Estimates, from a fitted model

ML-estimated C_12 [GPa]:
CsCa₂Ni₄F₁₃: 49
Nb₀.₉₉Rh₀.₀₁: 130
Sr₃Te₂Pb₂O₉: 26
Rb₀.₉₇Cs₀.₀₃Br: 4.9
TiIrO₄: 110
KRuBr₄: 13
Er₃Fe₃Ga₂Si: 60
RhAlSi₂: 100